Approximate values from a learned model for possibly hypothetical materials:

Q: What does ML-DFT-HSE06 give for Na₄BiInO₆ in #5?
A: The estimated band gap is 3.01 eV.

Q: What does ML-DFT-HSE06 give for CsRuInH6 in P312?
A: The estimated band gap is 3.14 eV.

Q: What does ML-DD-RSH-CAM with spin-orbit coupling give for AgAl₃P₂Se₂ in #115?
A: The estimated band gap is 2.50 eV.

Task: estimate the ML-DFT-HSE06 result for LaHfHg₃ in #65.
Answer: estimated band gap 0.00 eV

Task: estimate the ML-DFT-HSE06 result for Sr3CdFe8(SeO3)16 in P1.
Answer: estimated band gap 3.34 eV

Q: What does ML-DFT-HSE06 give for Tb4Ti3O12 in Fdd2 (remark: 4f levels left out)?
A: The estimated band gap is 4.66 eV.

Task: estimate the ML-DFT-HSE06 result for Sr₂GaRu₂VO₁₀ in #1.
Answer: estimated band gap 1.64 eV

Task: estimate the ML-DFT-HSE06 result for Ni4Cu2O4V3 in I4/mmm.
Answer: estimated band gap 0.00 eV

Task: estimate the ML-DFT-HSE06 result for Lu₂TeS₂ in #130.
Answer: estimated band gap 2.16 eV

Task: estimate the ML-DFT-HSE06 result for La6Mg3As4P8Pd9 in I4mm.
Answer: estimated band gap 0.00 eV

Task: estimate the ML-HSEsol result for RbLi₃HfS₄ in #2.
Answer: estimated band gap 3.97 eV

Q: What does ML-DFT-HSE06 give for Sr₅Sn₂As₆ in #2?
A: The estimated band gap is 0.96 eV.

Task: estimate the ML-DFT-HSE06 result for Sn2Rh3S3F11 in Pmm2.
Answer: estimated band gap 2.10 eV

Q: What does ML-DFT-HSE06 give for Mg₂MnNi₃S₈ in #166?
A: The estimated band gap is 0.00 eV.

Q: What does ML-G0W0 with spin-orbit coupling give for Ra₂Ge in #225?
A: The estimated band gap is 0.28 eV.

Task: estimate the ML-DFT-HSE06 result for KBaAmWO₆ in #216.
Answer: estimated band gap 2.17 eV